These calculated values have been blurred a little, so none is exact

Q: What does approximate HSE06 give for Sr at a Hf site beside a Sc_Hf substitution in baddeleyite-type HfO2 (remark: the host may rearrange around Sc_Hf–Sr_Hf(0); the host may rearrange around Sc_Hf–Sr_Hf(-1))?
A: The location of ε(0/-1) above the valence band edge is 0.76 eV.

Task: estimate the approximate HSE06 result for Mg substituting for B paired with the N monovacancy at nearest-neighbour distance in c-BN.
Answer: transition level above valence band (0/-1) 5 eV

Q: What does approximate HSE06 give for Sn at a site normally held by Ga paired with the Ga monovacancy at nearest-neighbour distance in crystalline InGaZnO4, with Ga and Zn ordered in rows (remark: the host may rearrange around Sn_Ga–v_Ga(+1))?
A: The transition level above valence band (+1/-2) is 1.2 eV.

Q: What does approximate HSE06 give for an empty Sb lattice site paired with Be on the Ga sublattice at nearest-neighbour distance in zinc-blende GaSb (space group F-43m)?
A: The ε(+2/0) − E_V is 0.16 eV.

Q: What does approximate HSE06 give for Ca on Ga's site next to F on O's site in β-Ga2O3?
A: The ε(+1/0) referenced to the valence band edge is 0.53 eV.

Q: What does approximate HSE06 give for a nearest-neighbor pair of substitutional Mg on the Al sublattice and Hf replacing an Al atom in wurtzite AlN?
A: The position of the 0/-1 level above the VBM is 5.79 eV.

Task: estimate the approximate HSE06 result for a nearest-neighbor pair of strontium replacing a lanthanum atom and silicon in place of one lanthanum atom in hexagonal La2O3 (space group P-3m1) (remark: the host may rearrange around Si_La–Sr_La(+2)).
Answer: +2/+1 level, VBM-referenced 0.49 eV

Q: What does approximate HSE06 give for S on O's site next to Zr on Si's site in alpha-quartz SiO2?
A: The (+1/0) level measured from the valence band maximum is 2.53 eV.

Q: What does approximate HSE06 give for a Hf atom occupying an Al site next to interstitial H in α-Al2O3 (space group R-3c)?
A: The location of ε(-1/-2) above the valence band edge is 8.21 eV.

Task: estimate the approximate HSE06 result for a single Si atom replacing C and As occupying one Si site on neighbouring sites in 4H-SiC (remark: As_Si–Si_C(+1) can rearrange into a lower defect; As_Si–Si_C can rearrange into a lower defect).
Answer: +1/-1 level, VBM-referenced 3.02 eV

Task: estimate the approximate HSE06 result for the nearest-neighbour configuration of the Be_C substitutional defect and B at a site normally held by C in C (space group Fd-3m).
Answer: transition level above valence band (-1/-2) 3.09 eV

Task: estimate the approximate HSE06 result for the nearest-neighbour pair of substitutional Zr on the Y site and Ca substituting for Y in cubic Y2O3.
Answer: transition level for -1/-2 relative to the VBM 5.32 eV